Estimates, from a fitted model

Columns: ML-estimated volume per atom [Å³]; ML-estimated shear modulus μ [GPa]; ML-estimated formation enthalpy [eV/atom]; ML-estimated Debye temperature [kelvins]; ML-estimated linear thermal expansivity [10⁻⁶/K]
monoclinic F4GaNa (C2/m) | 12.55, 25, -3.0, 380, 15
rhombohedral F3Zr (R-3c) | 16.62, 25, -3.7, 300, 12
C4CaHgN4Se4 | 21.7, 7.4, 0.05, 160, 20
LiEu3GeBr3O4 | 20.3, 23, -2.6, 240, 18
Ag3Bi6ClS10 | 23.7, 19, -0.34, 190, 18
rhombohedral Ga2MnO24P6Sb2 (R-3) | 12.81, 42, -2.3, 460, 9
orthorhombic F2GeS3Sr2 (Pnma) | 20.6, 26, -2.4, 310, 16
tetragonal F5La4N4Rh2 (P-421c) | 15.23, 50, -2.5, 350, 14